Hf5Mg4W in P4/mmm by ML-r²SCAN → E_f 0.0 eV/atom
Co3Ir12NiSr in Im-3 by ML-r²SCAN → E_f 0.0 eV/atom
AlBiO5Sr2 in Pc by ML-r²SCAN → E_f -2.7 eV/atom
Au4Si in Cmmm by ML-r²SCAN → E_f 0.0 eV/atom
Nb3O6Y in R-3 by ML-r²SCAN → E_f -2.9 eV/atom
Ga3HgIr4 in I4/mmm by ML-r²SCAN → E_f -0.2 eV/atom
KTaN2 in Pmmn by ML-r²SCAN+rVV10 → E_f -1.1 eV/atom
Fe2Ga3Ni3PaPd in I4mm by ML-r²SCAN → E_f -0.3 eV/atom
AlGeSm in I4/mmm by ML-r²SCAN → E_f -0.7 eV/atom
BaF8Mo in P422 by ML-r²SCAN+rVV10 → E_f -3.1 eV/atom
AgLa2Pt4Si3 in P-4m2 by ML-r²SCAN → E_f -1.0 eV/atom
ordered BSbMo1.5W1.5 in R-3m by ML-r²SCAN → E_f 0.0 eV/atom
Al3BN4 in Cm by ML-r²SCAN+rVV10 → E_f -1.4 eV/atom
ordered Sr1.5Ca1.5InP3 in Cm by ML-r²SCAN+rVV10 → E_f -1.2 eV/atom
As4GeLiSi3 in Cm by ML-r²SCAN+rVV10 → E_f -0.2 eV/atom
HfLa2Sc2Si4 in P42/mmc by ML-r²SCAN → E_f -0.7 eV/atom